Surrogate-model predictions

ML-r2SCAN+rVV10 run on Pbcn W₂C(101)/Fm3̄m InTe(110) finished: ideal work of separation = 2.3 J/m^2
ML-r2SCAN+rVV10 run on CuAu(101) in contact with ZrO₂(210) (polar orthorhombic hafnia type) (remark: this method failed a lab check: a work of adhesion's change between two substrates) finished: ideal work of separation = 0.8 J/m^2
ML-r2SCAN+rVV10 run on Pm3̄m HfRu(100)/Cmc2₁ WP₂(010) finished: ideal work of separation = 4.2 J/m^2
ML-r2SCAN+rVV10 run on P6₃/mmc Pt₂B(0001)/P6₃/mmc TiSe(101̄0) finished: ideal work of separation = 2 J/m^2
ML-r2SCAN+rVV10 run on P3̄m1 Ti₂O(0001)/Pm3̄m CuAu₃(111) finished: ideal work of separation = 4.4 J/m^2
ML-r2SCAN+rVV10 run on RuAl(110) on Ta3N5(110) (pseudobrookite structure) (remark: this method failed its lab check) finished: ideal work of separation = 2.3 J/m^2
ML-r2SCAN+rVV10 run on R3̄c Ni₃C(011̄2)/P312 SrGeTeO₆(0001) (remark: this method failed a lab check: work of separation) finished: ideal work of separation = 1.2 J/m^2
ML-r2SCAN+rVV10 run on Pm3̄m LaMg(100)/I4̄2d CaGeN₂(001) (remark: this method failed a lab check: work of separation) finished: ideal work of separation = 3 J/m^2
ML-r2SCAN+rVV10 run on I4/m Ti5Te4(110) on Fm-3m LiCl(100) (remark: this method failed a lab check: work of separation) finished: ideal work of separation = 0.4 J/m^2
ML-r2SCAN+rVV10 run on P6₃/mmc Er(101̄0)/I4/mcm RbN₃(112) (remark: this method failed a lab check: work of separation) finished: ideal work of separation = 1.4 J/m^2
ML-r2SCAN+rVV10 run on I4/mmm WSi₂(110)/P3̄m1 CaMg₂N₂(0001) (remark: this method failed a lab check: work of separation) finished: ideal work of separation = 1.5 J/m^2
ML-r2SCAN+rVV10 run on P6₃/mmc AuSn(101̄0)/Pnma YCuS₂(100) (remark: this method failed a lab check: work of separation) finished: ideal work of separation = 0.6 J/m^2